crystal & space group & system & method & remark & result \\
\hline
Rb$_{2}$NaLiZn$_{4}$P$_{4}$ & P2$_{1}$/c & - & ML-r2SCAN+rVV10 & without LO-TO splitting & highest zone-center phonon 370 cm⁻¹ \\
4H-SiC channel with an a-ZnO$_{0.73}$N$_{0.18}$ dielectric & - & - & ML-r2SCAN with hybrid band edges & a learned potential made the glass; this method failed a lab check & electron barrier -1.85 eV \\
CaGeO$_{3}$ & Pnma & La-on-Ca substitution & ML-hybrid DFT (HSE06) & further charges may be stable & transition level above valence band (+1/0) 3.94 eV \\
strontium gallium tin oxide (Sr$_{2}$Ga$_{2}$SnO$_{7}$) & P6$_{3}$mc & vacant Ga site & ML-r2SCAN with HSE06 band edges & further charges may be stable & transition level above valence band (+1/0) 1.49 eV \\
bilayer ZrTe$_{2}$ & - & - & ML-r2SCAN+rVV10 & this method failed a lab check & work of separation 0.323 J/m² \\
Ba8Mn8O21 & Pm & - & ML-r2SCAN+U & - & bulk modulus 107 GPa \\
KNbO3/YInO3 on BiGa0.75In0.25O3(001) & - & - & an ML model of a dielectric-dependent hybrid + SOC & this method failed a lab check & hole barrier from the first layer into the second -0.12 eV \\
Pm-3m VIr$_{3}$(110) on a P2$_{1}$/c HfO$_{2}$(11-1) substrate & - & - & ML-r2SCAN+rVV10 with HSE06 band edges & this method failed a lab check & electron barrier 2.10 eV \\